Estimated by a model fitted to DFT

Formula & Method & Remark & Interface separation energy [J m⁻²] \\
\hline
Cu3Au-type PaIr$_3$ (111)/rhombohedral NaNO$_3$ (0001) & ML-predicted r2SCAN+rVV10 & this method failed a lab check: work of separation & 1.67 \\
orthorhombic CrB (111)/tetragonal HfH$_2$ (101) & ML-predicted r2SCAN+rVV10 & - & 3.27 \\
hexagonal Ru (0001)/rock-salt InTe (100) & ML-predicted r2SCAN+rVV10 & - & 2.18 \\
tetragonal K$_2$UO$_4$ (001)/cubic NaF (100) & ML-predicted r2SCAN+rVV10 & - & 0.29 \\
orthorhombic PtGe$_2$ (110)/fcc Au (100) & ML-predicted r2SCAN+rVV10 & - & 2.04 \\
δ-Ni$_2$Si (101)/cubic LuPd (110) & ML-predicted r2SCAN+rVV10 & - & 3.35 \\
fcc Ag (110)/hexagonal TiB$_2$ (10$\bar{1}$2) & ML-predicted r2SCAN+rVV10 & - & 2.53 \\
orthorhombic BiInO$_3$ (110)/monoclinic NdS$_2$ (100) & ML-predicted r2SCAN+rVV10 & - & 0.88 \\
cubic TmMg (110)/tetragonal SrMoO$_4$ (001) & ML-predicted r2SCAN+rVV10 & this method failed a lab check: work of separation & 1.68 \\
tetragonal Nb$_3$B$_2$ (100)/tetragonal PdHg (101) & ML-predicted r2SCAN+rVV10 & - & 2.93 \\
Pnma SrH2(001) on R-3m YOF(0001) & ML-predicted r2SCAN+rVV10 & - & 0.71 \\
α-V$_3$S (101)/Td-WTe$_2$ (001) & ML-predicted r2SCAN+rVV10 & - & 1.24 \\